Estimated by a model fitted to DFT

crystal; symmetry; system; theory; result
4H-silicon carbide; P6_3mc; germanium–germanium complex (Ge_C–Ge_C); ML-predicted HSE06; binding energy Eb (neutral defects, positive if bound) -0.28 eV
AlN (aluminum nitride); -; zinc–silicon complex (Zn_Al–Si_Al); ML-HSE06; binding energy Eb ((Si_Al-Zn_Al)^× from Si_Al^• + Zn_Al′, positive if bound) 0.64 eV
theta-alumina; -; fluorine–boron complex (F_i–B_Al); ML-HSE06; binding energy Eb ((B_Al-F_i)^• from B_Al^• + F_i^×, positive if bound) 1.06 eV
GaN (gallium nitride); -; chromium–scandium complex (Cr_i–Sc_Ga); surrogate HSE06; binding energy Eb ((Sc_Ga-Cr_i)^• from Sc_Ga^× + Cr_i^•, positive if bound) 0.37 eV
HfO2 (hafnium oxide); Pca2_1; complex formed by the vanadium interstitial and the hydrogen interstitial; ML-predicted HSE06; binding energy Eb ((H_i-vanadium_i)^••• from H_i^• + vanadium_i^••, positive if bound) -0.28 eV
beta-gallium oxide; -; iron–beryllium complex (Fe_i–Be_Ga); surrogate HSE06; binding energy Eb ((Be_Ga-Fe_i)^•• from Be_Ga^× + Fe_i^••, positive if bound) 0.94 eV
wurtzite ZnO; P63mc; Cu on Zn's site next to Re on Zn's site; surrogate HSE06; binding energy Eb ((Cu_Zn-Re_Zn)^•• from Cu_Zn^× + Re_Zn^••, positive if bound) 0.3 eV